Surrogate-model predictions

I41/a BaWO4(001) on Fm-3m CaO(100) was studied in ML-r²SCAN+rVV10, where its work of interfacial separation equals 0.66 J/m^2.
a film of half-Heusler DyNiSb(100) on tetragonal MgF2(100) was studied in ML-r²SCAN+rVV10, where its work of interfacial separation equals 0.73 J/m^2.
Within ML-r²SCAN+rVV10, Ga(010) on CaF2(111) (fluorite structure) (remark: this method failed a lab check: a work of adhesion's change between two substrates) is found to have a work of separation (WoS) of 0.31 J/m^2.
a film of hexagonal Ni3N(0001) on hexagonal ZrNi3(0001) was studied in ML-r²SCAN+rVV10, where its work of interfacial separation equals 4.81 J/m^2.